Machine-learning estimates for materials that may not exist.

| Compound | Symmetry | Case | Functional | IP [eV] |
|---|---|---|---|---|
| CaPb(CO3)2 | R-3 | (0001) face | ML-r²SCAN | 5.55 |
| Rb2LaCl5 | Pnma | (101) face | ML-r²SCAN | 6.77 |
| K4Li3Rb2Ga3F18 | R-3m | (10-14) face | ML-r²SCAN | 7.42 |
| Ca3Mg2Cu2P4 | P-3m1 | (10-12) face | ML-r²SCAN+rVV10 | 3.47 |
| Ge2VO5 | C2/c | (11-1) face | ML-r²SCAN | 4.79 |
| BiIn3S6 | P21/m | (100) face | ML-r²SCAN+rVV10 | 6.39 |
| K2HgTe2 | I-42d | (001) face | ML-r²SCAN+rVV10 | 4.06 |
| RaEuHfZrO6 | F-43m | (110) face | ML-r²SCAN | 2.29 |